Estimates from a network trained on simulations for real and hypothetical materials.

Compound  Symmetry  Functional  Hole effective mass m_h* [m₀]
PrMnPO  R-3m  ML-r2SCAN  1.27
HO6S2Sc  Pca2_1  ML-r²SCAN+rVV10  5.5
B3I3S3  P2_1/c  ML-r²SCAN+rVV10  2.42
C18H20MgN6O8  P-1  ML-r²SCAN+rVV10  12.1
VF4 (vanadium tetrafluoride)  Pmna  ML-r²SCAN+U+rVV10  15.4
AgAsCsK  P2_1/m  ML-r²SCAN+rVV10  2.87
Cs3H2Br  P-3m1  ML-r²SCAN+rVV10  2.11
B9ClH9O3  P2_1  ML-r²SCAN+rVV10  11.8
KHF2 (potassium bifluoride)  I4/mcm  ML-r2SCAN  6.2
Br6CrCs2Cu  Fm-3m  ML-r²SCAN+rVV10  0.75
MgMn3O8Pb2  P-3m1  ML-r2SCAN  3.07
FI3Tl4  Immm  ML-r²SCAN+rVV10  0.45
Sc3Ga4TiO12  P-1  ML-r2SCAN  25.7
GaVO4 (gallium vanadate)  Cc  ML-r2SCAN  6.4
C6H2VN3O7  P2_1/m  ML-r²SCAN+rVV10  5.6
Cd2O7SrTe2  C2  ML-r2SCAN  3.17